Estimated by a model fitted to DFT

Task: estimate the ML-r2SCAN+rVV10 result for Pnma PdSi(101) on F-43m ZnSe(111)A (remark: this method failed a lab check: work of separation).
Answer: ideal work of separation (W_sep) 0.85 J m-2

Task: estimate the ML-r2SCAN+rVV10 result for a La (0001) [P63/mmc]/BaMg2As2 (0001) [P-3m1] stack (remark: this method failed a lab check: work of separation).
Answer: ideal work of separation (W_sep) 1.32 J m-2

Q: What does ML-r2SCAN+rVV10 give for a Li (110) [Im-3m]/TiAl (001) [P4/mmm] stack?
A: The ideal work of separation (W_sep) is 2.26 J m-2.

Task: estimate the ML-r2SCAN+rVV10 result for a BaMg2Sb2 (0001) [P-3m1]/BaTiO3 (100) [P4mm] stack.
Answer: ideal work of separation (W_sep) 1.37 J m-2

Task: estimate the ML-r2SCAN+rVV10 result for a BAs (110) [F-43m]/CuInO2 (11-20) [R-3m] stack.
Answer: ideal work of separation (W_sep) 2.09 J m-2

Q: What does ML-r2SCAN+rVV10 give for a NbPd3 (112) [I4/mmm]/Pd2Si (11-21) [P-62m] stack?
A: The ideal work of separation (W_sep) is 3.61 J m-2.

Q: What does ML-r2SCAN+rVV10 give for Ga (010) bonded to ZnTiO3 (10−14) (remark: this method failed a lab check: a work of adhesion's change between two substrates)?
A: The separation work is 0.85 J m-2.

Task: estimate the ML-r2SCAN+rVV10 result for Fm-3m InTe(111) on Pnnm Zr2Se(010).
Answer: ideal work of separation (W_sep) 2.07 J m-2

Task: estimate the ML-r2SCAN+rVV10 result for a TiRe (100) [Pm-3m]/PrMg (110) [Pm-3m] stack.
Answer: ideal work of separation (W_sep) 3.5 J m-2

Task: estimate the ML-r2SCAN+rVV10 result for an As2Se3 (010) [P21/c]/BaPbO3 (121) [Imma] stack.
Answer: ideal work of separation (W_sep) 0.71 J m-2

Q: What does ML-r2SCAN+rVV10 give for P63/mmc Mg(10-10) on Pmmn TaNi3(010)?
A: The ideal work of separation (W_sep) is 3.39 J m-2.

Q: What does ML-r2SCAN+rVV10 give for a CoAl (100) [Pm-3m]/Cs2O (0001) [R-3m] stack (remark: this method failed a lab check: work of separation)?
A: The ideal work of separation (W_sep) is 0.52 J m-2.

Task: estimate the ML-r2SCAN+rVV10 result for a CaAg (010) [Cmcm]/Cu3Au (111) [Pm-3m] stack.
Answer: ideal work of separation (W_sep) 2.05 J m-2

Task: estimate the ML-r2SCAN+rVV10 result for a ZrAl3 (001) [I4/mmm]/Ti (0001) [P63/mmc] stack.
Answer: ideal work of separation (W_sep) 4.06 J m-2

Task: estimate the ML-r2SCAN+rVV10 result for a Ti (0001) [P63/mmc]/CaCl2 (100) [Pnnm] stack (remark: this method failed a lab check: work of separation).
Answer: ideal work of separation (W_sep) 0.99 J m-2

Task: estimate the ML-r2SCAN+rVV10 result for a Ta2Si (101) [I4/mcm]/MoO2 (100) [P42/mnm] stack.
Answer: ideal work of separation (W_sep) 2.49 J m-2

Q: What does ML-r2SCAN+rVV10 give for a WC (10-11) [P-6m2]/Pt3Si (10-1) [C2/m] stack?
A: The ideal work of separation (W_sep) is 4.38 J m-2.

Task: estimate the ML-r2SCAN+rVV10 result for a Ru2Si (010) [Pnma]/Cu2O (110) [Pn-3m] stack (remark: this method failed a lab check: work of separation).
Answer: ideal work of separation (W_sep) 2.35 J m-2

Q: What does ML-r2SCAN+rVV10 give for a Bi2GeO5 (100) [Cmc21]/AgCl (100) [Fm-3m] stack?
A: The ideal work of separation (W_sep) is 0.74 J m-2.

Task: estimate the ML-r2SCAN+rVV10 result for a LaZn (111) [Pm-3m]/Mg2Ge (111) [Fm-3m] stack (remark: this method failed a lab check: work of separation).
Answer: ideal work of separation (W_sep) 1.39 J m-2

Task: estimate the ML-r2SCAN+rVV10 result for Pm-3m YPd3(111) on P-6m2 TaN(10-11).
Answer: ideal work of separation (W_sep) 3.57 J m-2

Q: What does ML-r2SCAN+rVV10 give for I4/mmm In(001) on Pm-3m LuPd(100)?
A: The ideal work of separation (W_sep) is 2.62 J m-2.

Task: estimate the ML-r2SCAN+rVV10 result for I4/mmm Ca2ZnN2(001) on P-3m1 SrMg2Bi2(0001).
Answer: ideal work of separation (W_sep) 0.9 J m-2

Q: What does ML-r2SCAN+rVV10 give for Ag (111) bonded to Sn-terminated Zr2SnC (0001) (remark: this method has passed no lab check, and failed one on pairs that react)?
A: The separation work is 1.97 J m-2.